ML estimates (not simulated directly):

ML-r²SCAN run on Hf2Pd3AuSi4 (No. 115) finished: modulus of elasticity in shear = 48.5 GPa
ML-r²SCAN run on amorphous Ta0.56Nb0.26Zr0.18O2.41 (remark: a learned potential made the glass) finished: total dielectric constant (electronic + ionic) = 20.3